| Formula | Symmetry | Case | Theory | Remark | Result |
|---|---|---|---|---|---|
| Al₂GaAs₃ | Cc | Si-on-Al substitution, in the growth environment that most promotes this defect | ML-r2SCAN with HSE06 band edges | further charges may be stable | formation energy with Fermi level in mid gap 0.39 eV |
| CuCaP | P6₃/mmc | Au-on-Cu substitution, in the growth environment that most promotes this defect | ML-r2SCAN with HSE06 band edges | further charges may be stable | formation energy with Fermi level in mid gap 0.49 eV |
| Pt₂Ta₂SrS₈ | C2/c | native Ta interstitial, in the growth environment that most promotes this defect | ML-r2SCAN with HSE06 band edges | further charges may be stable | formation energy with Fermi level in mid gap 3.70 eV |
| SrCaC₂O₆ | Pmc2₁ | Li-on-Ca substitution, in the growth environment that most promotes this defect | ML-r2SCAN with HSE06 band edges | further charges may be stable | formation energy with Fermi level in mid gap -0.49 eV |
| Sb16Se21S3 | P-1 | interstitial Ni | an ML model of the study of a defect (r2SCAN+rVV10, against HSE06's band edges) | further charges may be stable | defect's formation energy in mid-gap, under the growth that favours it 0.96 eV |
| Fe₂La₂BaO₇ | Imm2 | O vacancy, in the growth environment that most promotes this defect | ML-r2SCAN with HSE06 band edges | further charges may be stable | formation energy with Fermi level in mid gap -0.15 eV |
| Be₃HgS₄ | P-43m | Be antisite on the Hg site, in the growth environment that most promotes this defect | ML-r2SCAN+rVV10 with HSE06 band edges | further charges may be stable | formation energy with Fermi level in mid gap 0.00 eV |
| Sc₂CaO₄ | Cmcm | Li-on-Ca substitution, in the growth environment that most promotes this defect | ML-r2SCAN with HSE06 band edges | further charges may be stable | formation energy with Fermi level in mid gap 0.64 eV |
| TaInO₄ | P2/c | W-on-Ta substitution, in the growth environment that most promotes this defect | ML-r2SCAN with HSE06 band edges | further charges may be stable | formation energy with Fermi level in mid gap -0.64 eV |
| C₃N₄ | Fd-3m | P-on-C substitution, in the growth environment that most promotes this defect | ML-r2SCAN with HSE06 band edges | further charges may be stable | formation energy with Fermi level in mid gap 2.94 eV |
| In₂AuCuS₄ | Fmm2 | Sn-on-In substitution, in the growth environment that most promotes this defect | ML-r2SCAN with HSE06 band edges | further charges may be stable | formation energy with Fermi level in mid gap 0.37 eV |
| Ca₅BaO₆ | C2/m | N-on-O substitution, in the growth environment that most promotes this defect | ML-r2SCAN with HSE06 band edges | further charges may be stable | formation energy with Fermi level in mid gap 1.28 eV |
| Cu3Zn2B3Te8 | Pc | interstitial Ir | an ML model of the study of a defect (r2SCAN+rVV10, against HSE06's band edges) | further charges may be stable | defect's formation energy in mid-gap, under the growth that favours it 2.85 eV |
| lapieite (NiCuSbS₃) | - | Fe-on-Ni substitution, in the growth environment that most promotes this defect | ML-r2SCAN with HSE06 band edges | further charges may be stable | formation energy with Fermi level in mid gap 0.84 eV |
| Sn₃Ca₉O₂ | P-3m1 | interstitial H | an ML model of the study of a defect (r2SCAN, against HSE06's band edges) | further charges may be stable | defect's formation energy in mid-gap, under the growth that favours it 0.38 eV |
| Be₃MgSe₄ | P-4m2 | F-on-Se substitution | an ML model of the study of a defect (r2SCAN, against HSE06's band edges) | further charges may be stable | defect's formation energy in mid-gap, under the growth that favours it 1.47 eV |